Values estimated by a neural network for materials that may not exist (not calculations)

compound  space group  system  theory  remark  result
Bi1 In1 S3  R3c  -  ML-r²SCAN  -  abs(dh) 18.62 pC/N
La2Li2O2TeS  P4mm  Pr on La's site, in the growth that favours it most  ML-r²SCAN with HSE06 band edges  further charges may be stable  formation energy (charge 0, Fermi level at VBM) -0.01 eV
Al4 Cl16 Cs1 Rb2 Tl1  R-3  -  ML-r²SCAN shifted to the HSE06 gap with spin–orbit coupling  -  ideal solar conversion efficiency of a 0.5 micron thick PV cell without phonon-assisted absorption 0.0 %
Te2(BF4)F3  Pc  -  ML-r²SCAN+rVV10  -  modulus of elasticity 23.4 GPa
TlSnCrF6  P-31c  -  ML-r²SCAN+U  -  μ_0M_s 0.249 T
C24H28O11S2  C2  at 300 kelvin  ML-r²SCAN  -  phonon frequency below which 50% of the heat is carried 40.0 cm-1
Cr1 N2  R3m  -  ML-r²SCAN+rVV10  -  zero-point energy (ZPE) 111 meV/atom
Ga1 Ir3 La4  P-1  -  ML-r²SCAN  -  longitudinal speed of sound 3.20 km/s